Surrogate-model predictions

When fcc Ni(111) covered by hexagonal Nb3S4(11-20) is calculated with ML-predicted r2SCAN+rVV10, the work of separation is 1.99 J/m².
When C15 HfMo2(111) covered by cubic La(111) is calculated with ML-predicted r2SCAN+rVV10, the work of separation is 3.45 J/m².
When cubic Mg2Ge(111) covered by cubic LuRh2(111) is calculated with ML-predicted r2SCAN+rVV10 (remark: this method failed a lab check: work of separation), the work of separation is 2.34 J/m².
We ran ML-predicted r2SCAN+rVV10 on orthorhombic Zr2Se(100) covered by cubic DyH2(110) and found that its work of separation is 1.29 J/m².
When the BaO-terminated cubic perovskite-structured BaSnO3(001)/Sb(0001) interface is calculated with ML-predicted r2SCAN+rVV10 (remark: this method failed a lab check: a work of adhesion's change between two substrates), the work of separation is 0.44 J/m².
We ran ML-predicted r2SCAN+rVV10 on antifluorite Na2Te(110) covered by cubic VN(100) (remark: this method failed a lab check: work of separation) and found that its work of separation is 0.45 J/m².
When α-SrTa2O6(100) covered by monoclinic ZrSe3(001) is calculated with ML-predicted r2SCAN+rVV10, the work of separation is 0.34 J/m².
We ran ML-predicted r2SCAN+rVV10 on cubic SrF2(111) covered by fcc Al(111) (remark: this method failed a lab check: work of separation) and found that its work of separation is 0.46 J/m².